Predictions of a model fitted to DFT for real and hypothetical materials (not calculations):

We ran ML-r²SCAN+rVV10 on an isolated S solute atom in Bi (R-3m) and found that its heat of solution with respect to the pure elemental solute is 0.3 eV.
When HfNi3Cu2 (R3m) is calculated with ML-DFT (r2SCAN), the estimated bandgap energy is 0.0 eV.
When Zr9S2 (110) deposited on CuGaSe2 (103) is calculated with ML-r²SCAN+rVV10 with HSE06 band edges (remark: this method failed a lab check), the n-SBH is 0.5 eV.
We ran ML-DFT (r2SCAN) on aluminum molybdenum nitride (AlMo4N5) (R-3m) and found that its r2SCAN plasma frequency is 3.9 eV.
When amorphous Fe69Ga27Mg4 oxide is calculated with ML-DFT (r2SCAN) (remark: a learned potential made the glass), the static relative permittivity is 14.
When ML MoSSe (S side down)/VSe2 is calculated with ML-r²SCAN+rVV10, the work of separation without relaxation is 0.3 J/m2.
We ran ML-HSE06 + spin-orbit coupling on Si0.28125Ge0.71875/GaP on GaP(001) (remark: this method failed a lab check) and found that its CBM of the second layer relative to the first layer is 0.3 eV.
When Al9Ga6N5O15 (Cccm) is calculated with ML-hybrid DFT (HSE06), the estimated bandgap energy is 4.5 eV.